Machine-learning estimates, not calculations

Formula  Functional  Remark  Work of separation [J/m²]
cubic FeRh (111)/cubic SrMg (100) stack  ML-r2SCAN+rVV10  -  3.17
tetragonal YSi$_2$ (101)/tetragonal SnO$_2$ (100) stack  ML-r2SCAN+rVV10  this method failed a lab check: work of separation  2.68
Pm-3n V3Sb(100) on I4/mmm In(110)  ML-r2SCAN+rVV10  -  2.32
tetragonal TaO$_2$ (110)/bcc Cr (100) stack  ML-r2SCAN+rVV10  -  2.27
Pmmn Cu3Al(001) on Fm-3m Au(110)  ML-r2SCAN+rVV10  -  3.06
trigonal La$_2$O$_2$S (0001)/tetragonal SrWO$_4$ (101) stack  ML-r2SCAN+rVV10  -  0.75
TiAl(101) on NbC(110) (rock salt structure)  ML-r2SCAN+rVV10  this method has passed no lab check, and failed one on pairs that react  4.14
tetragonal Ba$_2$CaWO$_6$ (101)/rhombohedral CaPdF$_6$ (01-12) stack  ML-r2SCAN+rVV10  -  1.06
fcc Ag (110)/1T-PtTe$_2$ (0001) stack  ML-r2SCAN+rVV10  -  1.08
C (0001) (graphite structure)/Ti (0001) interface  ML-r2SCAN+rVV10  this method failed its lab check  1.79
tetragonal PdHg (111)/cubic TaN (100) stack  ML-r2SCAN+rVV10  -  1.94
hexagonal Ho (10-10)/tetragonal SrGa$_4$ (103) stack  ML-r2SCAN+rVV10  -  2.38
Fm3̄m Rb₂PtCl₆ (111) with a Cmcm TiSi₂ (010) overlayer  ML-r2SCAN+rVV10  this method failed a lab check: work of separation  1.4
rock-salt ThSe (100)/rhombohedral CuFeO$_2$ (01-12) stack  ML-r2SCAN+rVV10  this method failed a lab check: work of separation  1.69
body-centered tetragonal In (110)/tetragonal Nb$_5$Te$_4$ (100) stack  ML-r2SCAN+rVV10  -  0.7
rhombohedral CdCl$_2$ (0001)/orthorhombic YAlO$_3$ (110) stack  ML-r2SCAN+rVV10  -  0.35
YAlO$_3$ (001) (orthorhombic perovskite type)/Os (0001) interface  ML-r2SCAN+rVV10  this method failed a lab check: a work of adhesion's change between two substrates  1.69
P63/mmc Mo2GaC(0001) on Pm-3m LaPd3(111)  ML-r2SCAN+rVV10  -  3.68
Ni$_2$Si (100) (Co2Si type)/RuAl (110) interface  ML-r2SCAN+rVV10  this method has passed no lab check, and failed one on pairs that react  3.77
P6/mmm LaZn5(0001) on Pbcn Mo2C(010)  ML-r2SCAN+rVV10  -  3.38
P4/mcc TaTe4(100) on Pnma ZrGe(001)  ML-r2SCAN+rVV10  -  0.89
hexagonal Cd (0001)/orthorhombic Ir$_2$Si (001) stack  ML-r2SCAN+rVV10  -  2.3
orthorhombic Ag$_2$SO$_4$ (011)/cubic CdS (110) stack  ML-r2SCAN+rVV10  -  0.94
tetragonal Fe$_2$B (001)/orthorhombic BaPd (010) stack  ML-r2SCAN+rVV10  -  1.43
cubic YZn (100)/tetragonal Sr$_2$TiO$_4$ (001) stack  ML-r2SCAN+rVV10  this method failed a lab check: work of separation  1.47
monoclinic ZrSe$_3$ (001)/cubic SrTiO$_3$ (100) stack  ML-r2SCAN+rVV10  -  0.46
orthorhombic Cu$_3$Sn (100)/rhombohedral RbHoSe$_2$ (10-14) stack  ML-r2SCAN+rVV10  this method failed a lab check: work of separation  0.65
P63/mmc Zr3Al3C5(0001) on Fm-3m AgBr(100)  ML-r2SCAN+rVV10  this method failed a lab check: work of separation  1.73
Pm-3m LuMg(100) on P-3m1 Ta2C(01-11)  ML-r2SCAN+rVV10  -  2.86
Ti(0001) on KBr(001) (rock salt structure)  ML-r2SCAN+rVV10  this method failed a lab check: a work of adhesion's change between two substrates  0.59
orthorhombic Zr$_3$AlN (001)/orthorhombic Li$_2$PdO$_2$ (011) stack  ML-r2SCAN+rVV10  this method failed a lab check: work of separation  1.93
Pm-3n V3Sb(110) on R-3m PtCoO2(0001)  ML-r2SCAN+rVV10  -  7.22